ML-r²SCAN with HSE06's shift predicts that amorphous (HfO2)0.663(SrO)0.184(TiO2)0.133(Al2O3)0.02 (remark: a learned potential made the glass; this method failed a lab check) has a predicted optical gap E_opt from Tauc extrapolation of 4.5 eV. ML-r²SCAN with HSE06's shift gives amorphous As13Te59S28 (at.%) (remark: a learned potential made the glass; this method failed a lab check) a predicted optical gap E_opt from Tauc extrapolation of 0.7 eV. ML-r²SCAN with HSE06's shift predicts that amorphous Ge33S56Te11 (remark: a learned potential made the glass; this method failed a lab check) has a predicted optical gap E_opt from Tauc extrapolation of 1.6 eV. ML-r²SCAN with HSE06's shift predicts that amorphous Al0.91Si0.09O1.43N0.08 (remark: a learned potential made the glass; this method failed a lab check) has a predicted optical gap E_opt from Tauc extrapolation of 5.4 eV. ML-r²SCAN with HSE06's shift gives amorphous Ge60Se26Te14 (remark: a learned potential made the glass; this method failed a lab check) a predicted optical gap E_opt from Tauc extrapolation of 0.4 eV. ML-r²SCAN with HSE06's shift gives amorphous (SiO2)0.684(P2O5)0.224(Lu2O3)0.092 (remark: a learned potential made the glass; this method failed a lab check) a predicted optical gap E_opt from Tauc extrapolation of 7.1 eV. ML-r²SCAN with HSE06's shift predicts that amorphous Ga15Sb4S81 (at.%) (remark: a learned potential made the glass; this method failed a lab check) has a predicted optical gap E_opt from Tauc extrapolation of 1.8 eV. ML-r²SCAN with HSE06's shift predicts that amorphous Zn19Ge5Te64Sb12 (remark: a learned potential made the glass; this method failed a lab check) has a predicted optical gap E_opt from Tauc extrapolation of 0.7 eV.